Neural-network predictions (not calculations):

Within ML-r²SCAN, Au2NbTa [Cmm2] is found to have a predicted band gap of 0.00 eV.
AcMn3Ba4O12 [Im-3] was studied in ML-r2SCAN+U, where its mean electron effective mass equals 6.5 m_e.
Within ML-r2SCAN+rVV10, the (100) surface of Sr2AlGeP [P21/m] is found to have an ionization energy of 3.06 eV.
Within ML-HSE06 + spin-orbit coupling, In0.0625Ga0.9375Sb/In0.1875Al0.8125As0.625Sb0.375 on In0.625Ga0.375As(001) (remark: this method failed a lab check) is found to have a hole barrier from the first layer into the second of 0.89 eV.